Surrogate-model predictions

Fm-3m ThN(111) on I4/mcm SrS2(001) was studied in ML-predicted r2SCAN+rVV10 (remark: this method failed a lab check: work of separation), where its work of separation (WoS) equals 3.15 J/m2.
Within ML-predicted r2SCAN+rVV10, the tetragonal MgH2 (110)/orthorhombic SiSe2 (010) interface is found to have a work of separation (WoS) of 0.18 J/m2.
the fcc Al (100)/cubic Mo3Si (100) interface was studied in ML-predicted r2SCAN+rVV10, where its work of separation (WoS) equals 4.03 J/m2.
Within ML-predicted r2SCAN+rVV10, the orthorhombic VB (010)/tetragonal V5Si3 (100) interface is found to have a work of separation (WoS) of 5.28 J/m2.
Within ML-predicted r2SCAN+rVV10, the chalcopyrite ZnSnSb2 (100)/rhombohedral KLaS2 (10-14) interface is found to have a work of separation (WoS) of 0.3 J/m2.
the tetragonal ZrO2 (101)/cubic TbNiSb (110) interface was studied in ML-predicted r2SCAN+rVV10, where its work of separation (WoS) equals 1.41 J/m2.
Within ML-predicted r2SCAN+rVV10, the tetragonal VNi3 (001)/tetragonal Co2B (110) interface is found to have a work of separation (WoS) of 5.46 J/m2.
the cubic ScNiBi (100)/tetragonal Sr3Ti2O7 (001) interface was studied in ML-predicted r2SCAN+rVV10, where its work of separation (WoS) equals 0.96 J/m2.
Within ML-predicted r2SCAN+rVV10, the tetragonal Ba2ZnN2 (101)/cubic InSb (100) interface is found to have a work of separation (WoS) of 1.07 J/m2.
Within ML-predicted r2SCAN+rVV10, the fcc Th (100)/perovskite CaSnO3 (010) interface (remark: this method failed a lab check: work of separation) is found to have a work of separation (WoS) of 4.66 J/m2.
Within ML-predicted r2SCAN+rVV10, R3m NiS(02-21) on Fm-3m ThO2(111) (remark: this method failed a lab check: work of separation) is found to have a work of separation (WoS) of 0.78 J/m2.
Within ML-predicted r2SCAN+rVV10, the tetragonal CuAl2 (110)/tetragonal Ca2ZnN2 (001) interface (remark: this method failed a lab check: work of separation) is found to have a work of separation (WoS) of 1.41 J/m2.